Surrogate-model predictions

{"compound": "TaAs2(10-1)/Rb2O(100)", "method": "ML-estimated r²SCAN+rVV10", "remark": "this method failed a lab check: work of separation", "interfacial work of separation [J/m^2]": 0.59}
{"compound": "SnO(001)/MnO(100)", "method": "ML-estimated r²SCAN+rVV10", "interfacial work of separation [J/m^2]": 0.5}
{"compound": "GdScO3(001)/YFeO3(001)", "method": "ML-estimated r²SCAN+rVV10", "interfacial work of separation [J/m^2]": 3.51}
{"compound": "I41/amd YPO4(100) on I41/amd HfSiO4(100)", "method": "ML-estimated r²SCAN+rVV10", "interfacial work of separation [J/m^2]": 2.2}